Machine-learning estimates, not calculations

Compound & Functional & Remark & Work of separation [J/m²] \\
\hline
Ru (0001)/NbO (110) & ML-r²SCAN+rVV10 & this method has passed no lab check, and failed one on pairs that react & 3.71 \\
KHoS2 (10-11) [R-3m] with a Tm (0001) [P63/mmc] overlayer & ML-r²SCAN+rVV10 & this method failed a lab check: work of separation & 1.48 \\